Rough figures, taken from calculations and perturbed at random

compound & symmetry & case & theory & remark & result \\
\hline
monoclinic Ga$_{2}$O$_{3}$ & - & vacancy on the gallium sublattice neighboring aluminum at the gallium position (V$_\text{Ga}$–Al$_\text{Ga}$) & approximate HSE06 & Al_Ga–v_Ga can rearrange into a lower defect; v_Ga can rearrange into a lower defect & binding energy of the complex for Al$_\text{Ga}^{×}$ + V$_\text{Ga}^{×}$ -> (Al$_\text{Ga}$-V$_\text{Ga}$)$^{×}$ (energy cost of separating the pair) 0.07 eV \\
Si-I & - & substitutional zinc impurity neighboring a substitutional gallium impurity (Zn$_\text{Si}$–Ga$_\text{Si}$) & approximate HSE06 & - & binding energy of the complex for neutral pair from neutral constituents (energy cost of separating the pair) 1.33 eV \\
4H-CSi & - & sulfur at the carbon position neighboring boron at the carbon position (S$_\text{C}$–B$_\text{C}$) & approximate HSE06 & - & binding energy of the complex for B$_\text{C}$′ + S$_\text{C}^{••}$ -> (B$_\text{C}$-S$_\text{C}$)$^{•}$ (energy cost of separating the pair) 0.91 eV \\
beta-N$_{4}$Si$_{3}$ & - & phosphorus at the silicon position neighboring carbon at the silicon position (P$_\text{Si}$–C$_\text{Si}$) & approximate HSE06 & - & binding energy of the complex for C$_\text{Si}$′′ + P$_\text{Si}$′ -> (C$_\text{Si}$-P$_\text{Si}$)′′′ (energy cost of separating the pair) 0.91 eV \\
wurtzite GaN & #186 & magnesium at the gallium position neighboring aluminum at the gallium position (Mg$_\text{Ga}$–Al$_\text{Ga}$) & approximate HSE06 & - & binding energy of the complex for neutral pair from neutral constituents (energy cost of separating the pair) 0.33 eV \\
2H-Se$_{2}$W & #194 & vacancy on the tungsten sublattice neighboring phosphorus at the selenium position (V$_\text{W}$–P$_\text{Se}$) & approximate HSE06 & P_Se–v_W can rearrange into a lower defect & binding energy of the complex for P$_\text{Se}$′ + V$_\text{W}^{×}$ -> (P$_\text{Se}$-V$_\text{W}$)′ (energy cost of separating the pair) 0.34 eV \\
monoclinic HfO2 & P21/c & Ba on Hf's site next to interstitial Cu & approximate HSE06 & - & binding energy of the complex for Ba$_\text{Hf}$′′ + Cu$_\text{i}$′ -> (Ba$_\text{Hf}$-Cu$_\text{i}$)′′′ (energy cost of separating the pair) 0.48 eV \\
hexagonal La2O3 & P-3m1 & Hf on La's site next to Y on La's site & approximate HSE06 & a level of Hf_La(0) may be missing & binding energy of the complex for Hf$_\text{La}^{×}$ + Y$_\text{La}^{×}$ -> (Hf$_\text{La}$-Y$_\text{La}$)$^{×}$ (energy cost of separating the pair) 0.12 eV \\
quartz (O$_{2}$Si) & #154 & gallium at the silicon position neighboring carbon at the oxygen position (Ga$_\text{Si}$–C$_\text{O}$) & approximate HSE06 & C_O–Ga_Si can rearrange into a lower defect & binding energy of the complex for C$_\text{O}^{×}$ + Ga$_\text{Si}$′ -> (C$_\text{O}$-Ga$_\text{Si}$)′ (energy cost of separating the pair) -0.14 eV \\
zinc-blende GeSi & - & vacancy on the germanium sublattice neighboring arsenic at the silicon position (V$_\text{Ge}$–As$_\text{Si}$), an ordered alloy & approximate HSE06 & As_Si–v_Ge(0) can rearrange into a lower defect; v_Ge(-1) can rearrange into a lower defect & binding energy of the complex for As$_\text{Si}^{•}$ + V$_\text{Ge}$′ -> (As$_\text{Si}$-V$_\text{Ge}$)$^{×}$ (energy cost of separating the pair) 1.23 eV \\
ZrSiO4 & I41/amd & P on Si's site next to Y on Zr's site & approximate HSE06 & - & binding energy of the complex for P$_\text{Si}^{•}$ + Y$_\text{Zr}$′ -> (P$_\text{Si}$-Y$_\text{Zr}$)$^{×}$ (energy cost of separating the pair) 0.54 eV \\
HfO$_{4}$Zr & #7 & lanthanum at the zirconium position neighboring carbon at the oxygen position (La$_\text{Zr}$–C$_\text{O}$), an ordered alloy & approximate HSE06 & - & binding energy of the complex for C$_\text{O}^{••}$ + La$_\text{Zr}$′ -> (C$_\text{O}$-La$_\text{Zr}$)$^{•}$ (energy cost of separating the pair) 0.96 eV \\
zinc-blende SeZn & - & hydrogen interstitial defect neighboring aluminum at the zinc position (H$_\text{i}$–Al$_\text{Zn}$) & approximate HSE06 & - & binding energy of the complex for neutral pair from neutral constituents (energy cost of separating the pair) 2.6 eV \\
monoclinic O$_{2}$Zr & #14 & hydrogen interstitial defect neighboring niobium at the zirconium position (H$_\text{i}$–Nb$_\text{Zr}$) & approximate HSE06 & - & binding energy of the complex for neutral pair from neutral constituents (energy cost of separating the pair) 1.51 eV \\
cubic AsGa & - & zinc at the gallium position neighboring carbon at the arsenic position (Zn$_\text{Ga}$–C$_\text{As}$) & approximate HSE06 & - & binding energy of the complex for C$_\text{As}$′ + Zn$_\text{Ga}$′ -> (C$_\text{As}$-Zn$_\text{Ga}$)′′ (energy cost of separating the pair) -0.17 eV \\
2H-MoS$_{2}$ & #194 & vacancy on the sulfur sublattice neighboring niobium at the molybdenum position (V$_\text{S}$–Nb$_\text{Mo}$) & approximate HSE06 & - & binding energy of the complex for neutral pair from neutral constituents (energy cost of separating the pair) 0.03 eV \\
GaInO$_{4}$Zn & #10 & tungsten at the indium position neighboring nitrogen at the oxygen position (W$_\text{In}$–N$_\text{O}$), an ordered alloy & approximate HSE06 & - & binding energy of the complex for N$_\text{O}$′ + W$_\text{In}^{••}$ -> (N$_\text{O}$-W$_\text{In}$)$^{•}$ (energy cost of separating the pair) 1.07 eV \\
sapphire (Al$_{2}$O$_{3}$) & - & yttrium at the aluminum position neighboring carbon at the aluminum position (Y$_\text{Al}$–C$_\text{Al}$) & approximate HSE06 & - & binding energy of the complex for C$_\text{Al}^{•}$ + Y$_\text{Al}^{×}$ -> (C$_\text{Al}$-Y$_\text{Al}$)$^{•}$ (energy cost of separating the pair) 0.34 eV \\
periclase (MgO) & - & nitrogen at the oxygen position neighboring lithium at the magnesium position (N$_\text{O}$–Li$_\text{Mg}$) & approximate HSE06 & - & binding energy of the complex for Li$_\text{Mg}$′ + N$_\text{O}^{×}$ -> (Li$_\text{Mg}$-N$_\text{O}$)′ (energy cost of separating the pair) 0.26 eV \\
α-quartz GeO2 & P3121 & Al on Ge's site next to Si on Ge's site & approximate HSE06 & - & binding energy of the complex for Al$_\text{Ge}$′ + Si$_\text{Ge}^{×}$ -> (Al$_\text{Ge}$-Si$_\text{Ge}$)′ (energy cost of separating the pair) -0.17 eV \\
HfO$_{4}$Si & #141 & silicon–oxygen divacancy (V$_\text{Si}$–V$_\text{O}$) & approximate HSE06 & v_O–v_Si(+2) can rearrange into a lower defect; the host may rearrange around v_O–v_Si(+2); v_O–v_Si can rearrange into a lower defect; v_Si(+2) can rearrange into a lower defect; the host may rearrange around v_Si(+2); v_Si can rearrange into a lower defect & binding energy of the complex for Fermi level at the valence band maximum (energy cost of separating the pair) 2.72 eV \\
rutile O$_{2}$Ti & #136 & hydrogen interstitial defect neighboring a vacancy on the oxygen sublattice (H$_\text{i}$–V$_\text{O}$) & approximate HSE06 & sensitive to the host's soft mode; v_O–H_i(+3) may not be converged & binding energy of the complex for Fermi level at the host's own trapped hole's level (energy cost of separating the pair) -0.22 eV \\
zinc-blende TeZn & - & nitrogen at the tellurium position neighboring chlorine at the tellurium position (N$_\text{Te}$–Cl$_\text{Te}$) & approximate HSE06 & the host may rearrange around Cl_Te–N_Te(-2); the host may rearrange around Cl_Te(-1) & binding energy of the complex for Fermi level at the conduction band minimum (energy cost of separating the pair) -0.22 eV \\
rhombohedral AlLaO$_{3}$ & - & nitrogen at the oxygen position neighboring calcium at the lanthanum position (N$_\text{O}$–Ca$_\text{La}$) & approximate HSE06 & Ca_La–N_O(+6) may not be converged & binding energy of the complex for Ca$_\text{La}^{•}$ + N$_\text{O}^{••••}$ + h⁺ -> (Ca$_\text{La}$-N$_\text{O}$)$^{••••••}$ (energy cost of separating the pair) 2.06 eV \\